- amorphous Fe79Si8B5Ta8: ML-DFT-r2SCAN (remark: a learned potential made the glass) average CN 12
- amorphous SiC0.549N0.412 (3.256 g/cm3): ML-r2SCAN+rVV10 (remark: a learned potential made the glass; the potential biases the coordination) average CN 4
- amorphous Sb57Ge19Se24: ML-r2SCAN+rVV10 (remark: a learned potential made the glass) average CN 3
- FeCoYP glass (atomic ratio Fe:Co:Y:P = 38:29:21:12): ML-DFT-r2SCAN (remark: a learned potential made the glass) average CN 12
- FeCoSiB glass (atomic ratio Fe:Co:Si:B = 63:21:5:11): ML-DFT-r2SCAN (remark: a learned potential made the glass) average CN 12
- NiY glass (atomic ratio Ni:Y = 56:44): ML-DFT-r2SCAN (remark: a learned potential made the glass) average CN 12
- amorphous Co49Ta18Fe20Y13: ML-DFT-r2SCAN (remark: a learned potential made the glass) average CN 12
- amorphous C48Si28H14O10 at 2.606 g/cm³: ML-r2SCAN+rVV10 (remark: a learned potential made the glass; the potential biases the coordination) average CN 4
- CoFeWB glass (atomic ratio Co:Fe:W:B = 29:25:9:37): ML-DFT-r2SCAN (remark: a learned potential made the glass) average CN 12
- amorphous Ge33Si31Se15Te21: ML-r2SCAN+rVV10 (remark: a learned potential made the glass) average CN 3
- amorphous TaTeSe (atomic ratio Ta:Te:Se = 14:77:9): ML-r2SCAN+rVV10 (remark: a learned potential made the glass) average CN 3
- amorphous Ni76Ti6B18: ML-DFT-r2SCAN (remark: a learned potential made the glass) average CN 12
- CoNb glass (atomic ratio Co:Nb = 79:21): ML-DFT-r2SCAN (remark: a learned potential made the glass) average CN 13
- CoTaB glass (atomic ratio Co:Ta:B = 70:3:27): ML-DFT-r2SCAN (remark: a learned potential made the glass) average CN 12
- amorphous SiCN:H (23 at.% Si, 20 at.% C, 5 at.% N and 52 at.% H, 2.296 g/cm3): ML-r2SCAN+rVV10 (remark: a learned potential made the glass; the potential biases the coordination) average CN 4
- amorphous WMoSiH (atomic ratio W:Mo:Si:H = 14:5:60:21, 2.982 g/cm3): ML-r2SCAN+rVV10 (remark: a learned potential made the glass; the potential biases the coordination) average CN 5
- amorphous As48Sb24S28: ML-r2SCAN+rVV10 (remark: a learned potential made the glass) average CN 3
- amorphous Ni69Ir16Al9Ta6: ML-DFT-r2SCAN (remark: a learned potential made the glass) average CN 12
- amorphous As12Se51S37: ML-r2SCAN+rVV10 (remark: a learned potential made the glass) average CN 2
- amorphous Ni87Ta6B7: ML-DFT-r2SCAN (remark: a learned potential made the glass) average CN 12
- amorphous Si17In17Te66: ML-r2SCAN+rVV10 (remark: a learned potential made the glass) average CN 3
- amorphous GeAsSe (atomic ratio Ge:As:Se = 43:9:48): ML-r2SCAN+rVV10 (remark: a learned potential made the glass) average CN 3
- amorphous AsSbSe (atomic ratio As:Sb:Se = 39:24:37): ML-r2SCAN+rVV10 (remark: a learned potential made the glass) average CN 3
- amorphous CoSiB (atomic ratio Co:Si:B = 37:13:50): ML-DFT-r2SCAN (remark: a learned potential made the glass) average CN 10